{"formula": "TiAl(101) on top of Y2C(0001)", "xc": "ML-r2SCAN+rVV10", "ΔΦ (film relative to the substrate) [eV]": 0.39}
{"formula": "hexagonal Co(0001) on top of HfN(100)", "xc": "ML-r2SCAN+rVV10", "ΔΦ (film relative to the substrate) [eV]": 2.83}
{"formula": "Pm-3m PrMg(100) on P4/mmm BaNb4O6(001)", "xc": "ML-r2SCAN+rVV10", "ΔΦ (film relative to the substrate) [eV]": -0.58}
{"formula": "Mo(110) on top of Bi3Se4(0001)", "xc": "ML-r2SCAN+rVV10", "ΔΦ (film relative to the substrate) [eV]": -0.07}